Machine-learning estimates, not calculations

| Formula | Space group | System | Theory | Remark | Result |
|---|---|---|---|---|---|
| Ni | Fm-3m | Sr migration by the vacancy mechanism, fcc, on Ni's site, paired with a vacancy of Ni | surrogate r2SCAN meta-GGA | - | migration barrier 1.79 eV |
| zinc-blende GaAs | F-43m | Nb on Ga's site next to interstitial Ni | ML-HSE06 hybrid DFT | - | binding energy (positive if they attract) (Nb_Ga(0) + Ni_i(0) → Nb_Ga–Ni_i(0)) 0.29 eV |
| zincblende InP | - | vacancy–Na defect pair (v_In–Na_i) | surrogate HSE06 hybrid DFT | - | binding energy (positive if they attract) (v_In(0) + Na_i(+1) → v_In–Na_i(+1)) 0.29 eV |
| monoclinic ZrO2 | P21/c | Cd on Zr's site next to Sn on Zr's site | ML-HSE06 hybrid DFT | - | binding energy (positive if they attract) (Cd_Zr(+1) + Sn_Zr(0) → Cd_Zr–Sn_Zr(+1)) 0.31 eV |
| alpha-quartz SiO2 | P3221 | Ag–H defect pair (Ag_Si–H_i) | surrogate HSE06 hybrid DFT | - | binding energy (positive if they attract) (between neutral defects) 6.39 eV |
| rutile SnO2 | P42/mnm | vacancy of O next to interstitial Cr | ML-predicted HSE06 hybrid DFT | - | binding energy (positive if they attract) (v_O(+2) + Cr_i(+1) → v_O–Cr_i(+3)) 0.1 eV |
| anatase TiO2 | I41/amd | Ag on Ti's site next to Zr on Ti's site | ML-estimated HSE06 hybrid DFT | shallow levels aren't counted | transition level above valence band (-1/-3) 1.69 eV |
| wurtzite AlN | P63mc | Mn–vacancy defect pair (MnAl–VAl) | surrogate HSE06 hybrid DFT | shallow levels aren't counted | transition level above valence band (-2/-3) 3.04 eV |
| cubic BAs | - | Mg–Si defect pair (MgB–SiB) | ML-HSE06 hybrid DFT | - | binding energy (positive if they attract) (Fermi level at mid-gap) 0.39 eV |
| β-Si3N4 | - | Ag–Sr defect pair (AgSi–SrSi) | ML-predicted HSE06 hybrid DFT | shallow levels aren't counted | transition level above valence band (+1/0) 0.55 eV |
| wurtzite ZnO | - | Al–Cd defect pair (AlZn–CdZn) | ML-estimated HSE06 hybrid DFT | - | binding energy (positive if they attract) (Al_Zn(+1) + Cd_Zn(0) → Al_Zn–Cd_Zn(+1)) 0.09 eV |
| molybdenite (MoS2) | P63/mmc | Ca–Se defect pair (CaMo–SeS) | estimated HSE06 hybrid DFT | shallow levels aren't counted | transition level below conduction band (0/-1) 1.11 eV |
| SiC | P63mc | Cr migration by the interstitial mechanism, 4H, charge +2 | ML-predicted HSE06 hybrid DFT | - | migration barrier 3.26 eV |
| β-Ga2O3 | C2/m | vacancy-assisted diffusion of substitutional Nb on Ga sites, -2 charge state | surrogate r2SCAN meta-GGA | - | migration barrier 2.49 eV |
| ZnTe (zinc telluride) | F-43m | Sc–Si defect pair (ScZn–SiZn) | ML-predicted HSE06 hybrid DFT | - | binding energy (positive if they attract) (between neutral defects) 0.45 eV |
| hexagonal La2O3 | - | Sr–Na defect pair (Sr_La–Na_i) | ML-estimated HSE06 hybrid DFT | - | binding energy (positive if they attract) (between neutral defects) 4.91 eV |
| C | Fd-3m | interstitial Co next to interstitial F | ML-predicted HSE06 hybrid DFT | - | binding energy (positive if they attract) (Co_i(0) + F_i(-1) → Co_i–F_i(-1)) 0.73 eV |
| CuAu-I ordered InGaAs2 | P-4m2 | Mo on In's site next to O on As's site, an ordered alloy | estimated HSE06 hybrid DFT | - | binding energy (positive if they attract) (between neutral defects) 0.47 eV |
| HfZrO4 | Pc | Br on O's site next to Cu on Hf's site, an ordered alloy | estimated HSE06 hybrid DFT | - | binding energy (positive if they attract) (Br_O(+3) + Cu_Hf(-1) → Br_O–Cu_Hf(+2)) 2.38 eV |
| α-quartz GeO2 | - | In–In defect pair (InGe–InGe) | estimated HSE06 hybrid DFT | - | binding energy (positive if they attract) (In_Ge(-1) + In_Ge(0) → In_Ge–In_Ge(-1)) 0.53 eV |
| c-In2O3 | - | Ga–Ta defect pair (GaIn–TaIn) | ML-HSE06 hybrid DFT | - | binding energy (positive if they attract) (between neutral defects) 0.12 eV |
| zincblende ZnSe | - | Sn–Y defect pair (SnZn–YZn) | ML-estimated HSE06 hybrid DFT | - | binding energy (positive if they attract) (Sn_Zn(+2) + Y_Zn(+1) → Sn_Zn–Y_Zn(+3)) -0.61 eV |
| c-Si | - | Se–K defect pair (Se_Si–K_i) | ML-predicted HSE06 hybrid DFT | shallow levels aren't counted | transition level above valence band (+1/0) 1.11 eV |
| Ge-I | - | Ga–Zn defect pair (GaGe–ZnGe) | ML-HSE06 hybrid DFT | - | binding energy (positive if they attract) (Ga_Ge(-1) + Zn_Ge(-2) + h⁺ → Ga_Ge–Zn_Ge(-2)) -0.38 eV |
| theta-Al2O3 | - | Y–H defect pair (Y_Al–H_i) | ML-estimated HSE06 hybrid DFT | - | binding energy (positive if they attract) (Y_Al(0) + H_i(+1) → Y_Al–H_i(+1)) 0.26 eV |
| monoclinic HfO2 | P21/c | Fe on Hf's site next to interstitial Co | estimated HSE06 hybrid DFT | - | binding energy (positive if they attract) (Fe_Hf(-2) + Co_i(-1) → Fe_Hf–Co_i(-3)) 0.4 eV |
| 2H-WSe2 | P63/mmc | Hf on W's site next to Re on W's site | ML-HSE06 hybrid DFT | shallow levels aren't counted | transition level above valence band (0/-1) 0.2 eV |
| wurtzite GaN | - | Ca–Zr defect pair (CaGa–ZrGa) | surrogate HSE06 hybrid DFT | - | binding energy (positive if they attract) (between neutral defects) 3.27 eV |
| CdTe | F-43m | S migration by the interstitial mechanism, zinc-blende, charge +2 | surrogate r2SCAN meta-GGA | - | migration barrier 0.68 eV |
| bulk 2H-WS2 | P63/mmc | Zr diffusing interstitially, neutral | estimated r2SCAN meta-GGA | - | migration barrier 1.4 eV |
| rhombohedral LaAlO3 | R-3c | Mn on Al's site next to Sc on La's site | ML-HSE06 hybrid DFT | - | binding energy (positive if they attract) (Fermi level at the conduction band's bottom) 0.29 eV |
| hafnon (HfSiO4) | - | Cu–N defect pair (Cu_Hf–N_i) | ML-estimated HSE06 hybrid DFT | - | binding energy (positive if they attract) (Cu_Hf(-1) + N_i(+1) → Cu_Hf–N_i(0)) 3.55 eV |